Calculated results with some random noise added

According to approximate HSE06 hybrid DFT, a magnesium–lithium defect pair (Mg(Hf)–Li(i)) in monoclinic hafnium oxide (remark: the host may rearrange around Mg_Hf–Li_i(+1)) has a pairing energy ((Mg(Hf)-Li(i))[+] formed from Mg(Hf)[0] + Li(i)[+], isolated defects minus complex) of 0.88 eV. According to approximate HSE06 hybrid DFT, platinum interstitial migration in corundum alumina (q = 0) (remark: r2SCAN's barrier changed by +0.32 eV from the smaller supercell to the larger, so it may not be converged in the cell's size) has a 3D migration barrier of 1.16 eV.